Estimates for ideal, clean interfaces

ThRh$_{3}$(110) on a Zr$_{5}$Te$_{6}$(10$\bar{1}$1) substrate by surrogate r²SCAN+rVV10 → separation work 2.8 J m⁻²
CsICl$_{2}$(01$\bar{1}$2) on a Si(110) substrate by surrogate r²SCAN+rVV10 → separation work 1.5 J m⁻²
bcc W(110) on a Sr$_{3}$V$_{2}$O$_{8}$(01$\bar{1}$2) substrate by surrogate r²SCAN+rVV10 (remark: this method failed a lab check: work of separation) → separation work 1.2 J m⁻²
HfTe$_{2}$(0001) on a TaSe$_{3}$(10$\bar{1}$) substrate by surrogate r²SCAN+rVV10 → separation work 0.2 J m⁻²
Sn(101) on a hexagonal ZnS(0001)A substrate by surrogate r²SCAN+rVV10 (remark: this method failed a lab check: work of separation) → separation work 0.9 J m⁻²
Ag(111) on a LaS(100) substrate by surrogate r²SCAN+rVV10 → separation work 1.3 J m⁻²
HfRu(110) on a ScSi(001) substrate by surrogate r²SCAN+rVV10 → separation work 2.8 J m⁻²
Sn(101) on a hexagonal NbN(10$\bar{1}$0) substrate by surrogate r²SCAN+rVV10 → separation work 1.1 J m⁻²
Cr$_{3}$C(001) on a TiS$_{3}$(001) substrate by surrogate r²SCAN+rVV10 (remark: this method failed a lab check: work of separation) → separation work 4.7 J m⁻²
SnO$_{2}$(101) on a MgAl$_{2}$O$_{4}$(111) substrate by surrogate r²SCAN+rVV10 → separation work 2.1 J m⁻²
HfRu(110) on a FeAl$_{6}$(100) substrate by surrogate r²SCAN+rVV10 → separation work 3.4 J m⁻²
Pb(111) bonded to zircon-type ScPO$_{4}$(100) by surrogate r²SCAN+rVV10 (remark: this method failed a lab check: a work of adhesion's change between two substrates) → ideal work of separation (W$_{sep}$) 0.4 J m⁻²
TiSi$_{2}$(010) [Cmcm] on a Ba$_{2}$NF(0001) substrate by surrogate r²SCAN+rVV10 (remark: this method failed a lab check: work of separation) → separation work 1.3 J m⁻²
LaH$_{2}$(111) on a Ni(110) substrate by surrogate r²SCAN+rVV10 → separation work 3.1 J m⁻²
ScCl$_{3}$(0001) on a RbCaF$_{3}$(100) substrate by surrogate r²SCAN+rVV10 → separation work 0.2 J m⁻²
TaNi$_{3}$(100) on an In(110) substrate by surrogate r²SCAN+rVV10 → separation work 2.6 J m⁻²
FeAs$_{2}$(010) on an Ag$_{2}$ZnSiO$_{4}$(010) substrate by surrogate r²SCAN+rVV10 → separation work 1.1 J m⁻²
Im-3m Fe(100) on Pnma Mg2SiO4(101) by surrogate r²SCAN+rVV10 (remark: this method failed a lab check: work of separation) → separation work 1.3 J m⁻²
Fm-3m YH2(111) on P6/mmm YSi2(10-11) by surrogate r²SCAN+rVV10 → separation work 1.4 J m⁻²
Fe(110) bonded to monazite-type LaPO$_{4}$(010) by surrogate r²SCAN+rVV10 (remark: this method failed a lab check: a work of adhesion's change between two substrates) → ideal work of separation (W$_{sep}$) 0.8 J m⁻²
PbTi$_{3}$O$_{7}$(001) on a RbErO$_{2}$(10$\bar{1}$4) substrate by surrogate r²SCAN+rVV10 → separation work 1.6 J m⁻²
TiAl$_{3}$(112) on a PrMg(110) substrate by surrogate r²SCAN+rVV10 → separation work 2.2 J m⁻²
BaNbO$_{3}$(100) on a Ru$_{4}$Si$_{3}$(001) substrate by surrogate r²SCAN+rVV10 → separation work 2.2 J m⁻²
Na(110) on a BaMgF$_{4}$(010) substrate by surrogate r²SCAN+rVV10 (remark: this method failed a lab check: work of separation) → separation work 0.4 J m⁻²